Machine-learning estimates, not calculations

compound	symmetry	case	method	remark	result
rhombohedral LaAlO3	R-3c	nearest-neighbor pair of N at an O site and Ag substituting for Al	ML-HSE06	shallow levels aren't counted	distance of the +5/+4 level below the conduction band 5.22 eV
monoclinic HfO2	-	single Si atom replacing Hf with the Br-on-O substitution as its nearest neighbour	surrogate HSE06	shallow levels aren't counted	depth of the +5/+3 level below the CBM 5.54 eV
zinc-blende InP	-	vacant In site adjacent to the Ga_P substitutional defect	surrogate HSE06	shallow levels aren't counted	charge transition level (+2/+1) below the conduction band minimum 1.07 eV